Estimates, from a fitted model

Columns: ML-estimated band-gap energy [eV]; ML-estimated α_L [ppm/K]; ML-estimated thermal conductivity [W/(m K)]; ML-estimated Young's modulus [GPa]; ML-estimated heat of formation [eV per atom]
Cu2GeS2.8Se0.2 (Cc) is 1.54, 9.7, 1.44, 80, -0.38
LaTiO2.28N0.66 is 2.25, 10.5, 3.68, 250, -3.17
Li4.37Ga0.89Sn0.072Pt0.168Se4 is 2.20, 18.7, 1.78, 42, -1.18
RbSiIn0.03B2.97O7 is 6.77, 13.1, 2.78, 100, -2.79
Ge0.4Ca0.6Se is 1.76, 14.4, 1.14, 62, -1.39
SrGa2SiSe6 is 2.79, 11.3, 0.68, 54, -1.06
VLu2NCl14 is 2.46, 26.6, 0.90, 16, -1.43
Sr3Se3BrS8 is 2.27, 19.5, 0.84, 38, -1.08
monoclinic Se0.8S0.2Cl4 (C2/c, #15) is 2.94, 35.3, 0.82, 13, -0.41
Sr3S4 is 2.61, 14.2, 1.68, 66, -2.05
K5Li6(BO2)11 is 6.64, 21.1, 2.34, 57, -2.61
TiCo9B6Se2O24 is 2.66, 9.7, 2.91, 130, -1.90
BN0.9997C0.0003 is 6.10, 2.0, 564, 900, -1.36
rhombohedral Ca2.97Ba0.03LiOsO6 (R-3c, #167) is 1.31, 12.5, 2.74, 150, -2.57
Ba1.6GdZr0.4InTe5 is 0.98, 14.4, 0.57, 43, -1.40
La0.5Fe0.5GaO3 is 2.37, 8.7, 3.77, 160, -2.49
Ga0.6Sb1.4Te0.006 is 0.49, 11.1, 2.70, 71, -0.14
O0.012PbS0.188Se0.35Te0.45 is 0.34, 20.1, 0.91, 62, -0.43
SiAg2Se3 is 1.86, 9.7, 0.216, 37, -0.34
monoclinic Cu1.97Cd0.9506Zn0.0294Sn0.09Si0.93Se4 (Pc, #7) is 1.78, 9.6, 1.29, 64, -0.48
Ba2CoAg2(SO)2 is 1.70, 16.0, 1.28, 90, -1.54
OsS1.95Se0.05 is 1.99, 5.9, 17.2, 320, -0.51
Rb6Al4Ni2I4O9 is 3.50, 19.6, 1.42, 40, -2.19
SrNb8V2O26 is 2.87, 6.0, 1.63, 150, -2.80
Ca2FeNbO6 is 2.05, 9.9, 3.12, 210, -2.90
Na2Cd(SnSe3)2 is 2.12, 14.8, 0.88, 24, -0.70
orthorhombic SrLi2SnTe4 (Pna2_1, #33) is 1.17, 20.2, 1.03, 29, -0.97
SnBi4S7 is 0.82, 14.5, 0.77, 53, -0.36
SrTeSe2O8 is 3.72, 18.3, 1.24, 54, -1.49
HfS1.91Te0.09 is 1.52, 11.3, 4.62, 63, -1.73
K2HgSe2 is 2.38, 28.0, 0.87, 25, -0.97
AgLiZnS2 is 2.59, 14.4, 1.12, 64, -0.85